β-Al1.5In0.5O3/β-AlIn0.5Ga0.5O3 interface, pseudomorphic on β-Al1.5In0.25Ga0.25O3(010) / an ML model of a dielectric-dependent hybrid with spin–orbit coupling (remark: this method failed a lab check) / VBO (β-Al1.5In0.5O3 relative to β-AlIn0.5Ga0.5O3): -0.20 eV
Ga9La3SrO19 (P-43m), point defect Na(i) / an ML model of the study of a defect (r²SCAN, against HSE06's band edges) (remark: further charges may be stable) / formation energy of the defect with the Fermi level at mid-gap, under growth conditions that favour it: 0.89 eV